Estimates for ideal, clean interfaces

estimated r2SCAN+rVV10 run on hafnium carbide (100) (Fm-3m)/Zr2InN(0001) (P63/mmc) junction finished: separation work = 3.3 J/m2
estimated r2SCAN+rVV10 run on P6/mmm HfB2(10-11) on Pm-3m CoAl(110) finished: separation work = 4.1 J/m2
estimated r2SCAN+rVV10 run on P4/mmm TiAlN2(001) [rock salt (100)] on P6/mmm YCu5(10-10) finished: separation work = 2.2 J/m2
estimated r2SCAN+rVV10 run on lithium peroxide (10-10) (P63/mmc)/barium zinc fluoride (010) (Cmc21) junction finished: separation work = 0.4 J/m2